Surrogate-model predictions

We ran surrogate hybrid DFT (HSE06) on the sulfur–potassium complex (S_O–K_i) in c-diindium trioxide and found that its E_bind (energy cost of separating the pair) for (S_O–K_i)^{•} formed from S_O^{×} + K_i^{•} is 0.05 eV.

We ran estimated hybrid DFT (HSE06) on Y on Si's site next to interstitial Li in alpha-quartz SiO2 (P3221) and found that its E_bind (energy cost of separating the pair) for (Y_Si–Li_i)^{••} formed from Y_Si^{•} + Li_i^{•} is 0.03 eV.

When the copper–oxygen complex (Cu_Ga–O_i) in gallium mononitride (GaN) is calculated with ML-predicted hybrid DFT (HSE06) (remark: shallow levels aren't counted), the ε(0/-1) − Ev is 1.18 eV.

When the niobium–oxygen complex (Nb_Al–O_N) in aluminium nitride (AlN) is calculated with surrogate hybrid DFT (HSE06), the E_bind (energy cost of separating the pair) for (Nb_Al–O_N)^{•} formed from Nb_Al^{×} + O_N^{•} is 0.44 eV.

We ran ML-hybrid DFT (HSE06) on the oxygen–sulfur complex (O_F–S_F) in fluorite calcium difluoride and found that its E_bind (energy cost of separating the pair) for (O_F–S_F)′ formed from O_F′ + S_F^{×} is 0.81 eV.

When the gallium–sodium complex (Ga_As–Na_i) in aluminium arsenide (AlAs) is calculated with estimated hybrid DFT (HSE06), the E_bind (energy cost of separating the pair) for EF = Ev + Eg/2 is 0.66 eV.

We ran ML-estimated hybrid DFT (HSE06) on the molybdenum–nickel complex (Mo_Ga–Ni_i) in β-gallium sesquioxide (C2/m, no. 12) and found that its E_bind (energy cost of separating the pair) for (Mo_Ga–Ni_i)^{×} formed from Mo_Ga^{×} + Ni_i^{×} is 0.36 eV.

We ran estimated DFT (r2SCAN) on vacancy-assisted diffusion of substitutional sulfur on tantalum sites in tantalum(III) nitride (TaN) (P-6m2, no. 187) (WC-type) and found that its migration barrier is 4 eV.

When the germanium–silicon complex (Ge_Zr–Si_Zr) in monoclinic zirconium(IV) oxide is calculated with ML-hybrid DFT (HSE06) (remark: shallow levels aren't counted), the ε(+1/0) − Ev is 0.81 eV.

When the aluminum–arsenic complex (Al_In–As_In) in indium monophosphide (InP) is calculated with ML-estimated hybrid DFT (HSE06), the E_bind (energy cost of separating the pair) for (Al_In–As_In)^{••} formed from Al_In^{×} + As_In^{••} is -0.02 eV.

When P on C's site next to interstitial F in 3C-SiC (F-43m) is calculated with surrogate hybrid DFT (HSE06) (remark: shallow levels aren't counted), the ε(+2/0) − Ev is 0.28 eV.

We ran surrogate hybrid DFT (HSE06) on the calcium–tungsten complex (Ca_Y–W_Y) in cubic yttrium sesquioxide (Ia-3, no. 206) and found that its E_bind (energy cost of separating the pair) for (Ca_Y–W_Y)′′ formed from Ca_Y′ + W_Y′ is -0.09 eV.

When In on Zn's site next to interstitial vanadium (V, which isn't a vacancy) in wurtzite ZnO (P63mc) is calculated with ML-predicted hybrid DFT (HSE06) (remark: shallow levels aren't counted), the ε(+3/+2) − Ev is 1.38 eV.

We ran surrogate hybrid DFT (HSE06) on Al on C's site next to Te on C's site in C (Fd-3m) (remark: shallow levels aren't counted) and found that its ε(0/-1) − Ev is 4.37 eV.

When the niobium–vacancy complex (Nb_Mo–Va_Mo) in molybdenite (moly disulfide) (P63/mmc, no. 194) is calculated with surrogate hybrid DFT (HSE06), the E_bind (energy cost of separating the pair) for (Nb_Mo–Va_Mo)′ formed from Nb_Mo′ + Va_Mo^{×} is 0.21 eV.

When interstitial argon (Ar_i) diffusion in hafnium(IV) silicate (HfSiO4) (I41/amd, no. 141) (zircon-type, q = -2) is calculated with ML-hybrid DFT (HSE06), the migration barrier is 0.58 eV.

We ran ML-predicted DFT (r2SCAN) on interstitial chromium (Cr_i) diffusion in zinc monoselenide (ZnSe) (q = +1) and found that its migration barrier is 0.45 eV.

When the chlorine–strontium complex (Cl_O–Sr_Al) in theta-aluminum(III) oxide is calculated with estimated hybrid DFT (HSE06) (remark: shallow levels aren't counted), the ε(+2/+1) − Ev is 0.37 eV.

We ran surrogate DFT (r2SCAN) on interstitial gallium (Ga_i) diffusion in lithium metatantalate (LiTaO3) (R3c, no. 161) (rhombohedral, q = +3) and found that its migration barrier is 1.95 eV.

We ran ML-predicted hybrid DFT (HSE06) on the lanthanum–chromium complex (La_Ge–Cr_i) in rutile germanium(IV) oxide (P42/mnm, no. 136) and found that its E_bind (energy cost of separating the pair) for n-type limit, EF = Ec is 0.45 eV.

When the arsenic–iron complex (As_O–Fe_Al) in rhombohedral lanthanum aluminium oxide is calculated with estimated hybrid DFT (HSE06), the E_bind (energy cost of separating the pair) for (As_O–Fe_Al)^{•••} formed from As_O^{•••} + Fe_Al^{×} is 0.82 eV.

When the magnesium–antimony complex (Mg_Zr–Sb_Zr) in ordered Hf0.5Zr0.5O2 (Pc, no. 7) (ordered alloy) is calculated with surrogate hybrid DFT (HSE06) (remark: shallow levels aren't counted), the ε(-1/-3) − Ev is 4.19 eV.

When the cadmium–manganese complex (Cd_Ga–Mn_Ga) in gallium monophosphide (GaP) is calculated with ML-hybrid DFT (HSE06), the E_bind (energy cost of separating the pair) for neutral defects is 0.26 eV.

We ran estimated hybrid DFT (HSE06) on interstitial copper (Cu_i) diffusion in magnesium monoxide (MgO) (q = 0) and found that its migration barrier is 0.32 eV.